Estimated by a model fitted to DFT

{"formula": "Ga2O3", "sg": "C2/m", "case": "H migration by the interstitial mechanism, β-phase, charge -1", "xc": "surrogate HSE06", "migration barrier [eV]": 1.03}
{"formula": "3C-carborundum", "case": "vacancy-assisted diffusion of substitutional Ta on Si sites, singly negative", "xc": "ML-predicted r²SCAN", "migration barrier [eV]": 4.32}
{"formula": "cadmium(II) telluride", "case": "vacancy-assisted diffusion of substitutional O on Te sites, net charge +4", "xc": "estimated r²SCAN", "migration barrier [eV]": 1.17}
{"formula": "anatase titanium(IV) oxide", "case": "Fe_i diffusion, net charge 0", "xc": "surrogate HSE06", "migration barrier [eV]": 0.81}
{"formula": "cuprite red copper oxide", "case": "Bi_i diffusion, triply positive", "xc": "estimated HSE06", "migration barrier [eV]": 0.89}
{"formula": "orthorhombic yttrium(III) fluoride", "case": "Br_i diffusion, singly positive", "xc": "estimated r²SCAN", "migration barrier [eV]": 0.88}
{"formula": "gallium mononitride", "case": "Ta_i diffusion, net charge 0", "xc": "estimated r²SCAN", "migration barrier [eV]": 1.23}
{"formula": "HfO2", "sg": "Pca21", "case": "Pd migration by the interstitial mechanism, polar orthorhombic, charge +4", "xc": "estimated r²SCAN", "migration barrier [eV]": 2.96}
{"formula": "rutile germanium(IV) oxide", "case": "Nb_i diffusion, singly positive", "xc": "ML-predicted r²SCAN", "migration barrier [eV]": 1.54}
{"formula": "hexagonal lanthanum sesquioxide", "case": "vacancy-assisted diffusion of substitutional P on O sites, singly negative", "xc": "estimated r²SCAN", "migration barrier [eV]": 2.76}
{"formula": "indium monophosphide", "case": "O_i diffusion, doubly negative", "xc": "surrogate HSE06", "migration barrier [eV]": 1.87}
{"formula": "MoS2", "sg": "P63/mmc", "case": "P migration by the interstitial mechanism, bulk 2H, charge +1", "xc": "ML-estimated r²SCAN", "migration barrier [eV]": 0.86}